Machine-learning estimates, not calculations

1. SnO (P4/nmm), As migration by the vacancy mechanism, tetragonal, on O's site, paired with a vacancy of O, charge +1: ML-estimated r²SCAN migration barrier 1.8 eV
2. AlAs, interstitial Zr diffusion, q=+1: ML-predicted HSE migration barrier 2.26 eV